Estimates for ideal, clean interfaces

| compound | theory | remark | work of separation per unit area [J/m2] |
|---|---|---|---|
| L12 NbRh₃(111) on a hexagonal BeO(0001)A substrate | estimated r2SCAN+rVV10 | this method failed a lab check: work of separation | 2.44 |
| P63/mmc Er(10-10) on P6/mmm SrAg5(10-10) | estimated r2SCAN+rVV10 | - | 2.39 |
| P63/mmc PdTe(10-10) on F-43m ZnSe(110) | estimated r2SCAN+rVV10 | this method failed a lab check: work of separation | 0.63 |
| rock-salt TbAs(100) on a cubic AlP(110) substrate | estimated r2SCAN+rVV10 | this method failed a lab check: work of separation | 0.75 |